Surrogate-model predictions

At the ML-predicted HSE06 level, K on W's site next to interstitial Cu in 2H-WSe2 (space group P63/mmc) (remark: shallow levels aren't counted) shows a 0/-1 thermodynamic level below the CBM of 0.93 eV.
At the surrogate HSE06 level, Sc on Hf's site next to Zn on Zr's site in Hf0.5Zr0.5O2 in hafnia's polar orthorhombic form, with Hf and Zr in alternate (001) planes shows a binding energy of the pair in charge state +1 of 0.8 eV.
At the estimated HSE06 level, the first-neighbour pair formed by an extra Mn atom between lattice sites and the Al-on-Hf substitution in monoclinic HfO2 shows a binding energy with the Fermi level at mid-gap of 1.55 eV.
According to estimated HSE06, a complex of an Al_C substitution and bromine replacing a carbon atom in diamond (remark: shallow levels aren't counted) has a +1/0 charge-state transition energy above the VBM of 2.97 eV.
According to surrogate HSE06, Hf occupying one Al site immediately neighbouring As substituting for Al in θ-Al2O3 (remark: shallow levels aren't counted) has a thermodynamic -2/-3 level above the valence band of 6.3 eV.
At the estimated r2SCAN level, Si-site Au with an adjacent Si vacancy in TiSi2 (C54) shows a migration barrier of 1.25 eV.
At the ML-estimated r2SCAN level, vacancy-assisted Be on Si sites (with V_Si) in fluorite-type CoSi2 shows a migration energy of 1.97 eV.
According to ML-r2SCAN, Zn interstitial in charge state +2 in ZrO2 (tetragonal) has a migration barrier of 1.68 eV.
At the ML-estimated HSE06 level, the Bi_Si-Na_i pair in silicon shows a binding energy when E_F lies at mid-gap of -0.34 eV.
At the surrogate r2SCAN level, the interstitial Ta atom in the +2 charge state in BAs (space group F-43m) (zinc-blende) shows a migration barrier of 2.79 eV.
According to surrogate HSE06, interstitial N paired with a Na interstitial in bixbyite In2O3 has an energy released by the reaction N_i(0) + Na_i(+1) → N_i–Na_i(+1) of 0.3 eV.
At the ML-estimated HSE06 level, the nearest-neighbour configuration of As on the N sublattice and a single As atom replacing N in bulk hexagonal BN shows a fixed-charge binding energy for As_N(-1) + As_N(-1) → As_N–As_N(-2) of 0.24 eV.
At the surrogate HSE06 level, a nearest-neighbor pair of a Mn_i interstitial and a Re_Ga substitution in beta-Ga2O3 (space group C2/m) shows a pair binding energy (Re_Ga(+1) + Mn_i(0) → Re_Ga–Mn_i(+1)) of 0.62 eV.
At the ML-estimated r2SCAN level, the Cr_Si–V_Si complex in the -1 charge state in 4H-SiC shows a rate-limiting migration barrier of 3.93 eV.
According to ML-HSE06, a Co interstitial beside interstitial Co in rutile TiO2 (space group P42/mnm) has a binding energy in the neutral charge state of 0.31 eV.
According to estimated HSE06, K in place of one Si atom next to P on the Si site in beta-Si3N4 has a binding energy (positive if they attract) (K_Si(-3) + P_Si(-1) → K_Si–P_Si(-4)) of -0.2 eV.